Estimates, from a fitted model

# ML-estimated band gap [eV]; ML-estimated Young's modulus [GPa]; ML-estimated formation enthalpy per atom [eV/atom]
Cs2Na0.7Li0.3ErH6 is 3.8, 35.3, -0.45
BaDyAgTe<sub>0.6</sub>Se<sub>2.4</sub> (Cmcm) is 1.8, 66, -1.67
Bi<sub>4</sub>Cl<sub>0.9</sub>Br<sub>0.1</sub>I<sub>3</sub>Te<sub>4</sub> is 0.48, 27.2, -0.35
Ba<sub>2</sub>As<sub>1.9</sub>Bi<sub>0.1</sub>Se<sub>5</sub> is 1.4, 41.2, -1.14
Sm<sub>7</sub>Br<sub>9</sub>O<sub>6</sub> is 4.8, 58, -3.09
Li<sub>2</sub>KSbSe<sub>4</sub> is 1.9, 21.7, -0.90
Ga<sub>0.95</sub>In<sub>0.05</sub>Sb (F-43m) is 0.66, 78, -0.20
Si<sub>0.9</sub>Sn<sub>0.1</sub>C is 2.5, 399, -0.25
ZnTl<sub>2</sub>Te<sub>2</sub> is 1.1, 32.2, -0.36
BiNb(CaO3)2 is 3.1, 141, -2.71
Ca<sub>1.5</sub>Sr<sub>0.5</sub>PI is 2.5, 57, -1.65
BiI0.3Br0.7O is 2.0, 54, -1.13
Zr<sub>0.9</sub>Ti<sub>0.1</sub>S<sub>2</sub> is 1.5, 61, -1.73
RbAuCl3 is 1.7, 19.2, -1.14
Cd<sub>2</sub>IN is 2.1, 56, -0.18
Cs2Pb(HO)6 is 3.3, 31.6, -1.24
PtCo<sub>2</sub>O<sub>4</sub> is 1.9, 160, -1.08
O<sub>5</sub>RbTeV is 2.7, 47.2, -1.96
Ag<sub>2.1</sub>AsH<sub>0.9</sub>O<sub>4</sub> is 2.6, 31.7, -0.93
Er<sub>0.05</sub>Dy<sub>2.95</sub>Al<sub>0.5</sub>SiS<sub>7</sub> is 2.6, 89, -1.87
In1.7La0.3O3 is 3.5, 158, -2.18
Pr1.2Er0.8TeO2 is 2.3, 92, -3.18
LiAlSi<sub>2</sub>Se<sub>6</sub> is 3.1, 40.8, -0.87
Ga6Se10Ge is 2.3, 55, -0.72
K<sub>0.11</sub>Ag<sub>0.89</sub>AlGeTe<sub>4</sub> is 0.9, 35.9, -0.31
Li<sub>2</sub>S<sub>2</sub> (lithium disulfide) is 2.2, 49.6, -1.14
PdCu<sub>2</sub>S<sub>4</sub>Ge is 1.4, 81, -0.42
Ni<sub>0.3267</sub>Ho<sub>0.0033</sub>VSe<sub>2</sub> is 0.28, 88, -0.78
Ba<sub>0.17</sub>Cd<sub>0.83</sub>S is 2.5, 52, -1.03
Li<sub>2</sub>CdGeS<sub>1.6</sub>Se<sub>2.4</sub> (Pmn2<sub>1</sub>) is 2.6, 42.5, -0.93
As6Fe6LaPSr3 is 0.09, 108, -0.76
C<sub>0.3</sub>N<sub>0.7</sub> (Fd-3m) is 4.5, 21.2, 0.56